Surrogate-model predictions

| formula | method | remark | result |
|---|---|---|---|
| BeO(11-20) (P6_3mc) with a Nb2B3(010) (Cmcm) overlayer | surrogate r2SCAN+rVV10 | this method failed a lab check: work of separation | interface separation energy 1.9 J/m² |
| YPt2(110) (Fd-3m) with an Y2C(10-14) (R-3m) overlayer | surrogate r2SCAN+rVV10 | - | interface separation energy 3.2 J/m² |
| R32 Ni3Se2(10-11) on Pnma TiB(101) | surrogate r2SCAN+rVV10 | - | interface separation energy 3.5 J/m² |
| Sn(101) (I4_1/amd) with a Hf2S(0001) (P6_3/mmc) overlayer | surrogate r2SCAN+rVV10 | - | interface separation energy 3.3 J/m² |
| RbAu(110) (Pm-3m) with a SmRh(100) (Pm-3m) overlayer | surrogate r2SCAN+rVV10 | this method failed a lab check: work of separation | interface separation energy 1.4 J/m² |
| YCuS2(100) (Pnma) with an YGe(010) (Cmcm) overlayer | surrogate r2SCAN+rVV10 | this method failed a lab check: work of separation | interface separation energy 1.1 J/m² |
| film of Pd(001) on GaN(10−10) (wurtzite structure) | surrogate r2SCAN+rVV10 | this method failed its lab check | work of interfacial separation per unit area 2.6 J/m² |
| GeO2(101) (P4_2/mnm) with a HoHg(111) (Pm-3m) overlayer | surrogate r2SCAN+rVV10 | this method failed a lab check: work of separation | interface separation energy 3.8 J/m² |
| Sr4P2O(001) (I4/mmm) with a Cu(111) (Fm-3m) overlayer | surrogate r2SCAN+rVV10 | this method failed a lab check: work of separation | interface separation energy 1.2 J/m² |
| Nb3Ge(111) (Pm-3n) with an Y2C(0001) (R-3m) overlayer | surrogate r2SCAN+rVV10 | - | interface separation energy 2.5 J/m² |
| Na(100) (Im-3m) with a Hf(0001) (P6_3/mmc) overlayer | surrogate r2SCAN+rVV10 | - | interface separation energy 1.2 J/m² |
| NaI(100) (Fm-3m) with a SiC(110) (F-43m) overlayer | surrogate r2SCAN+rVV10 | - | interface separation energy 0.7 J/m² |
| P-6m2 WN(10-10) on P-3m1 Pr2O2Se(01-11) | surrogate r2SCAN+rVV10 | this method failed a lab check: work of separation | interface separation energy 0.9 J/m² |
| YCu5(10-10) (P6/mmm) with a TiH2(101) (I4/mmm) overlayer | surrogate r2SCAN+rVV10 | - | interface separation energy 1.9 J/m² |
| Fm-3m Pt(110) on Pm-3n Mo3Si(110) | surrogate r2SCAN+rVV10 | - | interface separation energy 6.2 J/m² |
| Pd4Se(001) (P-42_1c) with a TiC(100) (Fm-3m) overlayer | surrogate r2SCAN+rVV10 | - | interface separation energy 2.5 J/m² |
| film of Tl(0001) on PbWO4(101) (scheelite structure) | surrogate r2SCAN+rVV10 | this method failed a lab check: a work of adhesion's change between two substrates | work of interfacial separation per unit area 0.4 J/m² |
| SrS(100) (Fm-3m) with a BaS3(100) (P-42_1m) overlayer | surrogate r2SCAN+rVV10 | - | interface separation energy 0.4 J/m² |
| Li(110) (Im-3m) with a Mo3B2(110) (P4/mbm) overlayer | surrogate r2SCAN+rVV10 | - | interface separation energy 2.8 J/m² |
| Si(100) (Fd-3m) with a KLaS2(10-14) (R-3m) overlayer | surrogate r2SCAN+rVV10 | - | interface separation energy 0.8 J/m² |
| I4/mcm Mo2B(001) on Pm-3m KMgF3(110) | surrogate r2SCAN+rVV10 | this method failed a lab check: work of separation | interface separation energy 0.7 J/m² |
| Pt2Si3(0001) (P6_3/mmc) with a Sn(101) (I4_1/amd) overlayer | surrogate r2SCAN+rVV10 | - | interface separation energy 2 J/m² |
| CuFeO2(01-12) (R-3m) with a MgO(100) (Fm-3m) overlayer | surrogate r2SCAN+rVV10 | - | interface separation energy 1.7 J/m² |
| film of Cd(0001) on Y-terminated YB2(11−21) (aluminium diboride structure) | surrogate r2SCAN+rVV10 | this method has passed no lab check, and failed one on pairs that react | work of interfacial separation per unit area 1.6 J/m² |